Compound  Space group  Functional  Resistivity ρ at 300 K [uOhm cm]
Sc$_3$Ru  P6$_3$22, no. 182  ML-PBEsol + spin-orbit coupling  130
Ca$_4$YIr  I4/m, no. 87  ML-r2SCAN meta-GGA  34.8
ZrTe$_{12}$PdPt$_3$Rh  P$\bar{3}$m1, no. 164  ML-r2SCAN meta-GGA  62
Zr2B4Pd3C2  Fddd  ML-r2SCAN meta-GGA  50
Sr$_2$Al$_2$ZnCd  P1, no. 1  ML-r2SCAN meta-GGA  43.1
MnFeZn$_4$  P4/mmm, no. 123  ML-r2SCAN meta-GGA  16.1
Th$_3$GeC  Pm, no. 6  ML-r2SCAN meta-GGA  95
ordered SiMo$_{4.5}$W$_{4.5}$  Cmmm, no. 65  ML-r2SCAN meta-GGA  17.6